Machine-learning estimates, not calculations

Cmcm Y3Ge4 (001) grown on I4_1/amd Mo2N (101) by ML-r²SCAN+rVV10 -> ideal work of separation (W_sep) 3.32 J/m²
Cmce Ga(111) on Pm-3m LiTl(110) by ML-r²SCAN+rVV10 -> ideal work of separation (W_sep) 1.32 J/m²
P-3m1 Hf2N2S(0001) on P-3m1 Pd3P2S8(0001) by ML-r²SCAN+rVV10 -> ideal work of separation (W_sep) 0.16 J/m²
Cmcm ScGe2 (010) grown on P4mm BaTiO3 (110) by ML-r²SCAN+rVV10 (remark: this method failed a lab check: work of separation) -> ideal work of separation (W_sep) 1.52 J/m²